Neural-network predictions.

CuBiPb2TeSe3 (space group Pmmm) by ML-r2SCAN+rVV10 -> predicted electronic band gap 0.1 eV
hexagonal molybdenum monophosphide, phosphorus vacancy migration, path: the easiest by ML-r2SCAN on a learned potential's paths -> barrier height for migration 1.7 eV